Estimates, from a fitted model

Columns: ML-estimated work function [eV]; ML-estimated room-temperature thermal conductivity [W/(cm K)]; ML-estimated tensile modulus [GPa]; ML-estimated melting temperature T_m [K]; ML-estimated highest Γ-point phonon frequency [cm⁻¹]
NaIn0.1Sb0.9Te2 = 4.85, 0.0054, 31.1, 849, 181
Li6ZnBr8 = 4.54, 0.0079, 32.0, 727, 241
Pr3RhBi5 = 3.78, 0.069, 70, 1413, 156
Cu2SnBi4S10 = 5.35, 0.0072, 53, 986, 330
As7.36Sb0.64S8.1 = 5.14, 0.0107, 20.0, 621, 396
Fe0.88Cr0.12As2 = 4.89, 0.054, 239, 1293, 353
CrSnS4 = 4.93, 0.0304, 67, 1154, 379
HgNiS2 = 5.32, 0.0223, 57, 1073, 367
MnSe5 = 4.82, 0.0142, 34.2, 658, 261
CuSb = 4.64, 0.368, 77, 805, 188
Tl0.8Pb0.2 = 3.83, 0.287, 17.7, 545, 81.5
Mg23B50 = 3.61, 1.15, 277, 2036, 727
As0.988Te0.012 = 4.78, 0.083, 69, 857, 254
SbSeCl = 5.13, 0.0110, 29.1, 664, 261
Rb8Mn2Ni2Ge5 = 2.05, 0.0100, 21.5, 835, 326
PbBi1.76Sb0.24Te4 (R-3m) = 5.09, 0.0097, 50, 886, 137